A fitted model's guesses (not first-principles results):

Al–Si–Sr–O–N glass (18.7 at.% Al, 17.5 at.% Si, 2.7 at.% Sr, 52 at.% O and 9.2 at.% N) / an ML model of a learned potential / ρ_mass: 2.82 g/cm3
Si–Sc–O–N glass (29.3 at.% Si, 8.3 at.% Sc, 44.9 at.% O and 17.5 at.% N) / an ML model of a learned potential / ρ_mass: 2.77 g/cm3
amorphous Ge34As11Si8Se47 / an ML model of a learned potential / ρ_mass: 4.34 g/cm3
Ge23Y12.4O64.6 glass / an ML model of a learned potential / ρ_mass: 4.19 g/cm3
Si16.4Ta11.3Y4.5O67.8 glass / an ML model of a learned potential / ρ_mass: 4.42 g/cm3
amorphous Ti51As40Al9 oxide / an ML model of a learned potential / ρ_mass: 3.84 g/cm3
Si–Sr–Ta–O–N glass (18.5 at.% Si, 12.1 at.% Sr, 7.2 at.% Ta, 52.9 at.% O and 9.3 at.% N) / an ML model of a learned potential / ρ_mass: 4.32 g/cm3
amorphous Si58Al36La6 oxide / an ML model of a learned potential / ρ_mass: 2.65 g/cm3
amorphous Si56Al23Sr21 oxynitride with 8% N / an ML model of a learned potential / ρ_mass: 2.95 g/cm3
AsSeS glass (atomic ratio As:Se:S = 11:71:18) / an ML model of a learned potential / ρ_mass: 3.76 g/cm3
amorphous As87Al13 oxynitride with 19% N / an ML model of a learned potential / ρ_mass: 3.80 g/cm3
amorphous Al53Si33La14 oxide / an ML model of a learned potential / ρ_mass: 3.23 g/cm3